# Approximate values from a learned model for real and hypothetical materials

Formula & Space group & Case & Method & Remark & Result \\
\hline
Hg0.5Zn0.5S/Al0.5625Ga0.4375As0.9375Sb0.0625 on GaAs(001) & - & - & ML-HSE06 + spin-orbit coupling & this method failed a lab check & CBM of Al$_{0.5625}$Ga$_{0.4375}$As$_{0.9375}$Sb$_{0.0625}$ relative to Hg$_{0.5}$Zn$_{0.5}$S 1.12 eV \\
Sr$_2$MnO$_3$ & No. 15 & (11$\bar{1}$) slab & ML-r2SCAN & - & IP 2.76 eV \\
InGa$_2$As$_3$ & No. 9 & - & ML-GW (G₀W₀@r2SCAN) & - & estimated energy band gap 1.01 eV \\
V$_7$Si & No. 139 & (001) slab & an ML model of the study of adsorption in HSE06+D4 (starting from r2SCAN's structures) & - & H adsorption energy (HSE06+D4) -1.19 eV \\